ML-r²SCAN with HSE06 band edges gives Zr3Ir on AlN(10-10) (remark: this method failed a lab check) a Schottky barrier height for electrons of 2.57 eV.

ML-r²SCAN+rVV10 with HSE06 band edges gives HfO₂(001) [Pbca] covered by RuP₂(010) [Pnnm] a VBM of RuP₂ relative to HfO₂ of 3.20 eV.

an ML model of the study of adsorption in HSE06 (starting from r²SCAN's structures) gives luzonite Cu₃AsS₄(1 0 2) surface a HSE06 adsorption energy of H of -0.56 eV.

ML-DD-RSH-CAM predicts that vanadium at the thulium position in RbTmO₂ (space group R3̄m) (remark: further charges may be stable; 4f levels left out) has an acceptor ionization energy (0/-1) of 4.64 eV.

ML-r²SCAN+rVV10 gives a neutral vacant rubidium site (Va_Rb) in Rb₃USn₂S₆ (space group C2/m) (in the rubidium-rich limit) a formation energy of 2.97 eV.

ML-PBEsol predicts that LaC₉(0001) surface (space group P3̄m1) has an E_surf of 0.21 J/m^2.

ML-r²SCAN+rVV10 predicts that CsNaPb₂Cl₆ (space group R3) has a hole eff. mass of 0.54 m_e.

ML-r2SCAN predicts that Ba₂SrS₉ (space group Cm) has a predicted band gap of 1.71 eV.

ML-r2SCAN predicts that Hf₂NbC(1 1 0) surface (space group Pbam) has an E_surf of 2.26 J/m^2.

ML-r2SCAN predicts that SrCa₂Sc₆O₁₂(101̄1) surface (space group P6̄) has an E_surf of 1.39 J/m^2.

ML-r2SCAN gives BaZnGe(0001) surface (space group P6̄m2) an E_surf of 0.85 J/m^2.

ML-r2SCAN gives the Si(111)–Nb₃Ga interface an interfacial energy per unit area (γ_int) of 0.05 J/m^2.

ML-r²SCAN+rVV10 gives 1L WS₂/Ru(101̄0) a rigid work of separation of 1.57 J/m^2.

ML-r²SCAN+rVV10 predicts that TaCo₃Al₂(1 1 1) surface (space group P4/mmm) has an E_surf of 2.92 J/m^2.

ML-r2SCAN predicts that K2RbSc4V6AuO18 (space group Pnnm) has a high-frequency dielectric constant of 5.27.

ML-HSE06 gives tin at the bismuth position (Sn_Bi) in bismuth triiodide (BiI₃) (space group P3̄1m) (remark: further charges may be stable) an acceptor ionization energy (0/-1) of 1.25 eV.

an ML model of a learned potential predicts that a-Ga₀.₀₆Si₀.₁Se₀.₈₄ has a mass density of 3.87 g/cm3.

ML-r2SCAN gives Ba₅Sr₁₀Pt₃S₁₈ (space group P6̄m2) (at T = 300 K) a monoisotopic lattice thermal conductivity of 1.62 W/m·K.

ML-HSE06 gives CGe₂O₆(1 1 0) surface (space group C2/c) (from the bulk band edges) an ionization potential of 9.06 eV.

ML-r²SCAN, quasi-harmonic to first order gives LaTiVO6 (space group Cm) a r2SCAN-calculated average linear thermal expansivity at T = 300 K of 7.0 10⁻⁶/K.

ML-r²SCAN+rVV10 with HSE06 band edges predicts that Hf₃Si₂(100) [P4/mbm] deposited on Ag₄SiO₄(101) [P4₂/n] (remark: this method failed a lab check) has a Schottky barrier height for electrons of 0.37 eV.

ML-r2SCAN gives HfGe₂O₆ (space group P3̄1m) an electron band mass of 0.70 m_e.

ML-r²SCAN+rVV10 with HSE06 band edges gives VN(100) [Fm3̄m] deposited on AgCd₂GaS₄(100) [Pmn2₁] (remark: this method failed a lab check) a Schottky barrier height for electrons of 0.42 eV.

ML-r²SCAN+rVV10 predicts that the TiSi₂(111) (C49 type)/Mg(0001) interface (remark: this method failed a lab check) has a reversible work per unit area to separate the interface into two free surfaces of 1.56 J/m^2.